Machine-learning estimates, not calculations

HfZrO4 (Pc), C on O's site next to Sr on Zr's site, an ordered alloy by ML-predicted HSE (remark: shallow levels aren't counted) -> transition level above valence band (0/-1) 3.44 eV
wurtzite AlN (P6₃mc), Si–Zr defect pair (SiN–ZrAl) by ML-predicted HSE -> binding energy (positive if they attract) (Si_N(+3) + Zr_Al(+1) → Si_N–Zr_Al(+4)) -0.57 eV
ZB GaAs, Zn–Cr defect pair (Zn_Ga–Crᵢ) by ML-HSE (remark: shallow levels aren't counted) -> transition level above valence band (+1/0) 0.49 eV
molybdenite (MoS₂) (P6₃/mmc), In–Sn defect pair (InMo–SnMo) by estimated HSE (remark: shallow levels aren't counted) -> transition level below conduction band (-2/-3) 0.52 eV